Surrogate-model predictions

| Compound | Method | Remark | Work of separation W_sep [J/m^2] |
|---|---|---|---|
| RuB2(110) covered by Na(110) | ML-predicted r2SCAN+rVV10 | this method has passed no lab check, and failed one on pairs that react | 1.8 |
| Cmcm BaPd(010) on Pm-3m PbTiO3(100) | ML-predicted r2SCAN+rVV10 | this method failed a lab check: work of separation | 1.1 |
| V3B2(110) [P4/mbm]/RuAl(110) [Pm-3m] interface | ML-predicted r2SCAN+rVV10 | - | 6.4 |
| YPt2(110) [Fd-3m]/CaTe(100) [Fm-3m] interface | ML-predicted r2SCAN+rVV10 | this method failed a lab check: work of separation | 1.3 |
| InGaAs2(100) [P-4m2] [zincblende (110)]/ZnSnP2(110) [I-42d] interface | ML-predicted r2SCAN+rVV10 | - | 1.7 |
| R-3m Ti5Al2C3(0001) on P63mc CdS(10-10) | ML-predicted r2SCAN+rVV10 | this method failed a lab check: work of separation | 2.5 |
| Sb2S3(101) [Pnma]/CsPbCl3(100) [Pm-3m] interface | ML-predicted r2SCAN+rVV10 | - | 0.3 |
| Pmn21 Ag3PS4(100) on I4/mmm Ca4Sb2O(001) | ML-predicted r2SCAN+rVV10 | - | 0.9 |